Machine-learning estimates, not calculations

cubic Co₂MnSi(111) on top of hexagonal MnTe(101̄0) was studied in surrogate r²SCAN+rVV10 (remark: this method failed a lab check: work of separation), where its work of separation equals 2.2 J/m².
Within surrogate r²SCAN+rVV10, body-centered cubic Nb(110) on top of NaCl-type LiI(111) (remark: this method failed a lab check: work of separation) is found to have a work of separation of 0.59 J/m².
tetragonal Ni₂B(110) on top of tetragonal InPS₄(100) was studied in surrogate r²SCAN+rVV10 (remark: this method failed a lab check: work of separation), where its work of separation equals 1.98 J/m².
Within surrogate r²SCAN+rVV10, columbite-type CaNb₂O₆(010) on top of cubic SrO(100) is found to have a work of separation of 1.25 J/m².
Within surrogate r²SCAN+rVV10, the NiAl(110)–B-terminated W₂B(001) interface (remark: this method has passed no lab check, and failed one on pairs that react) is found to have a work of separation of 3.57 J/m².
Within surrogate r²SCAN+rVV10, Fd-3m Ge(110) on Pnma LaLuO3(100) is found to have a work of separation of 1.43 J/m².
Within surrogate r²SCAN+rVV10, hexagonal Ta₂GaC(0001) on top of rhombohedral B₆As(011̄2) (remark: this method failed a lab check: work of separation) is found to have a work of separation of 4.51 J/m².
cubic LaRu₂(100) on top of cubic HfC(100) was studied in surrogate r²SCAN+rVV10, where its work of separation equals 2.6 J/m².
Within surrogate r²SCAN+rVV10, tetragonal Mo₂B(001) on top of orthorhombic SrBi₂Ta₂O₉(100) (remark: this method failed a lab check: work of separation) is found to have a work of separation of 3.82 J/m².
Within surrogate r²SCAN+rVV10, body-centered cubic Ta(111) on top of cubic Mo₃Ge(111) is found to have a work of separation of 5.19 J/m².
hexagonal Mg(0001) on top of Cu3Au-type VIr₃(110) was studied in surrogate r²SCAN+rVV10, where its work of separation equals 3.69 J/m².
Within surrogate r²SCAN+rVV10, B1 MgO(100) on top of tetragonal Ba₂SnO₄(001) is found to have a work of separation of 0.79 J/m².
trigonal Pr₂O₂Se(0001) on top of cubic GeTe(111) was studied in surrogate r²SCAN+rVV10, where its work of separation equals 0.68 J/m².
tetragonal NbPd₃(112) on top of hexagonal LaZn₅(0001) was studied in surrogate r²SCAN+rVV10, where its work of separation equals 3.5 J/m².
Fm-3m Pt(100) on I-42d AgAlS2(110) was studied in surrogate r²SCAN+rVV10 (remark: this method failed a lab check: work of separation), where its work of separation equals 2.1 J/m².
Within surrogate r²SCAN+rVV10, the Fe(110)–NiSi₂(111) interface (remark: this method has passed no lab check, and failed one on pairs that react) is found to have a work of separation of 3.65 J/m².
Within surrogate r²SCAN+rVV10, trigonal Ta₂C(011̄1) on top of rhombohedral BaTiF₆(011̄2) (remark: this method failed a lab check: work of separation) is found to have a work of separation of 1.02 J/m².
Pm-3m Ca3PN(100) on I4/mmm Sr4P2O(001) was studied in surrogate r²SCAN+rVV10, where its work of separation equals 1.01 J/m².
Within surrogate r²SCAN+rVV10, the Ir(001)–ZrSi₂(001) interface (remark: this method has passed no lab check, and failed one on pairs that react) is found to have a work of separation of 4.87 J/m².
cubic V₃Ge(100) on top of cubic HoTl(100) was studied in surrogate r²SCAN+rVV10, where its work of separation equals 3.17 J/m².
Pnma SrCaSi(001) on P63mc AlN(10-10) was studied in surrogate r²SCAN+rVV10, where its work of separation equals 1.43 J/m².
monoclinic Nb₆C₅(021) on top of cubic LaSe(100) was studied in surrogate r²SCAN+rVV10, where its work of separation equals 1.65 J/m².
TiSi₂(111) (Fddd) on top of hexagonal WN(101̄0) was studied in surrogate r²SCAN+rVV10, where its work of separation equals 1.34 J/m².
the Cr(110)–K-terminated KMgF₃(001) interface was studied in surrogate r²SCAN+rVV10 (remark: this method failed a lab check: a work of adhesion's change between two substrates), where its work of separation equals 0.27 J/m².
Within surrogate r²SCAN+rVV10, Pm-3m YPt3(100) on R-3m KErTe2(10-14) (remark: this method failed a lab check: work of separation) is found to have a work of separation of 1.71 J/m².
Within surrogate r²SCAN+rVV10, Pnma TlAgTe(001) on Fm-3m GeTe(111) is found to have a work of separation of 0.57 J/m².
cubic ScPt₃(111) on top of rhombohedral PdCoO₂(011̄5) was studied in surrogate r²SCAN+rVV10, where its work of separation equals 2.72 J/m².
Within surrogate r²SCAN+rVV10, Fd-3m YRh2(111) on F-43m ZnS(110) (remark: this method failed a lab check: work of separation) is found to have a work of separation of 1.95 J/m².
Within surrogate r²SCAN+rVV10, cubic MgAg(110) on top of hexagonal ZrB₂(101̄1) is found to have a work of separation of 2.42 J/m².
cubic LaPb₃(110) on top of cubic TlBr(110) was studied in surrogate r²SCAN+rVV10 (remark: this method failed a lab check: work of separation), where its work of separation equals 0.86 J/m².
the Sb(0001)–Mo₂N(100) interface was studied in surrogate r²SCAN+rVV10 (remark: this method has passed no lab check, and failed one on pairs that react), where its work of separation equals 1.46 J/m².
Within surrogate r²SCAN+rVV10, the V(110)–CaWO₄(112) interface (remark: this method failed a lab check: a work of adhesion's change between two substrates) is found to have a work of separation of 1.75 J/m².